ML-r²SCAN predicts that YCaSe$_{2}$F [P4/mmm] has an electronic dielectric constant of 5.19.

ML-r²SCAN and r²SCAN+rVV10 gives ScYH$_{2}$O$_{2}$ [I$\bar{4}$2d] an electronic dielectric constant of 4.73.

ML-r²SCAN predicts that Cu2InAlSe4 [P4/mmm] has a clamped-ion permittivity ε$_{∞}$ computed with the r2SCAN functional of 9.1.

ML-r²SCAN and r²SCAN+rVV10 gives Bi$_{2}$Sr$_{7}$S$_{10}$ [C2] an electronic dielectric constant of 5.83.

ML-HSE gives Rb$_{3}$As$_{5}$O$_{9}$ [P31m] an electronic dielectric constant of 2.82.

ML-HSE predicts that CFInO3Sr [P-62m] has an electronic dielectric constant of 3.09.

ML-r²SCAN and r²SCAN+rVV10 predicts that MgSr$_{2}$O$_{2}$Cl$_{2}$ [I4/mmm] has an electronic dielectric constant of 3.23.

ML-r²SCAN gives Na2ZrTe2Se [C2/m] a clamped-ion permittivity ε$_{∞}$ computed with the r2SCAN functional of 7.79.

ML-HSE predicts that CaAl2GeO6 [P-6m2] has an electronic dielectric constant of 3.02.

ML-r²SCAN gives SrBa2F6 [P-31m] a clamped-ion permittivity ε$_{∞}$ computed with the r2SCAN functional of 2.21.

ML-r²SCAN+rVV10 and HSE06 gives C$_{2}$O$_{3}$F$_{6}$ [P$\bar{1}$] an electronic dielectric constant of 1.91.

ML-r²SCAN gives LuAlAs$_{2}$O$_{8}$ [C2/m] a clamped-ion permittivity ε$_{∞}$ computed with the r2SCAN functional of 3.25.

ML-HSE gives MnNaRbO$_{2}$ [Cccm] an electronic dielectric constant of 3.18.

ML-r²SCAN predicts that SnTi$_{3}$Y$_{4}$O$_{14}$ [R$\bar{3}$m] has an electronic dielectric constant of 4.89.

ML-HSE06, on the structure from r²SCAN predicts that Ga$_{2}$Mn$_{2}$MgO$_{8}$ [Imm2] has an electronic dielectric constant of 4.52.

ML-HSE gives MgInAlTe2Se2 [P1] an electronic dielectric constant of 6.18.

ML-r²SCAN predicts that La4CuAg2PdO12 [Cmcm] has a clamped-ion permittivity ε$_{∞}$ computed with the r2SCAN functional of 8.5.

ML-r²SCAN and r²SCAN+rVV10 predicts that Pt$_{4}$Tl$_{3}$FrCl$_{12}$ [Cmm2] has an electronic dielectric constant of 4.19.

ML-r²SCAN predicts that Sc$_{10}$MgO$_{16}$ [P1] has a clamped-ion permittivity ε$_{∞}$ computed with the r2SCAN functional of 4.14.

ML-r²SCAN predicts that Li$_{2}$MoO$_{6}$Te [P2$_{1}$/c] has a clamped-ion permittivity ε$_{∞}$ computed with the r2SCAN functional of 4.02.

ML-r²SCAN and r²SCAN+rVV10 gives ordered Cd$_{0.5}$Hg$_{0.5}$Ag$_{2}$SnTe$_{4}$ [Pc] an electronic dielectric constant of 11.3.

ML-r²SCAN and r²SCAN+rVV10 predicts that CuC6N2H4SCl [Ima2] has an electronic dielectric constant of 4.57.

ML-HSE06, on the structure from r²SCAN+U+rVV10 predicts that WV$_{3}$S$_{6}$ [R3] has an electronic dielectric constant of 14.1.

ML-r²SCAN+U and HSE06 predicts that CoCuTeO$_{6}$ [P$\bar{3}$1c] has an electronic dielectric constant of 8.7.